ML estimates for possibly hypothetical materials (not calculations)

We ran ML-r2SCAN with HSE06's shift on amorphous zinc hafnium aluminum oxide (Hf/(Zn+Hf+Al) = 0.25, Al/(Zn+Hf+Al) = 0.15) (remark: a learned potential made the glass; this method failed a lab check) and found that its predicted optical band gap (Tauc) is 3.6 eV.